A fitted model's guesses (not calculations).

With ML-r²SCAN+rVV10, we obtain for I-42d CuInSe2(110) on F-43m GaAs(100), fit 2 (remark: this method failed a lab check) a W_sep of 1.11 J m-2.

With ML-DFT (r2SCAN), we obtain for Zr3SrO (010) (space group Cmcm, #63) a WF of 2.63 eV.

With an ML model of a learned potential, we obtain for non-crystalline (Al2O3)0.307(MgO)0.549(TiO2)0.144 a ρ_mass of 3.03 g/cm³.

Calculations on a K_Ba center in Ba2HfSi2O8 (space group P4bm, #100) with ML-hybrid DFT (HSE06) (remark: further charges may be stable) yield an acceptor ionization energy (0/−) of 0.72 eV.